Properties predicted by machine learning for real and hypothetical materials:

Ba2Co5Ir5 in P-62m; ML-PBEsol+SOC; resistivity ρ at 300 K 77 micro-ohm cm
Pb(100)/single-layer SnS; ML-r2SCAN+rVV10 with HSE06 band edges (remark: this method failed a lab check); Schottky barrier to the conduction band 0.83 eV
Na2BeHfO4 in P21/c, at 300 K; ML-DFT (r2SCAN); isotope-pure lattice thermal conductivity (LTC) 3.17 W m⁻¹ K⁻¹
amorphous zinc zirconium tin oxide (Zr/(Zn+Zr+Sn) = 0.1, Sn/(Zn+Zr+Sn) = 0.08); ML-r2SCAN+rVV10 (remark: a learned potential made the glass); modulus of elasticity 101 GPa
Lu2AgMn in P-3, (0001) face; ML-DFT (r2SCAN); work function Φ 3.22 eV
C16H14I2N2 in P21/c; ML-hybrid DFT (HSE06); predicted band gap 3.57 eV
trigonal HfTe2(0001)/rhombohedral ZnTiO3(0001); ML-r2SCAN+rVV10 with HSE06 band edges (remark: this method failed a lab check); Schottky barrier to the conduction band 2.83 eV
Tl2PdAs2S5 in C2/c, (100) surface; ML-r2SCAN+rVV10; E_vac − E_VBM 5.09 eV